Estimates from a network trained on simulations for possibly hypothetical materials

Calculations on a (130)-oriented surface of V4PdC2 (Cmcm, no. 63) with ML-r2SCAN yield an adsorption energy of H by r2SCAN of -1.05 eV.
With ML-r2SCAN+rVV10 with HSE06 band edges, we obtain for Si on Sn's site in Mg2SnSiAs4 (I-4) (in the growth that favours it most) (remark: further charges may be stable) a formation energy with Fermi level in mid gap of 0.12 eV.
With ML-r2SCAN+rVV10 with HSE06 band edges, we obtain for the Pd (111) (Fm-3m)/Ag3AsS4 (010) (Pmn21) contact (remark: this method failed a lab check) an electron barrier of 0.62 eV.
With ML-HSE06, we obtain for SrAs (P-62m, no. 189) an electronic permittivity of 7.16.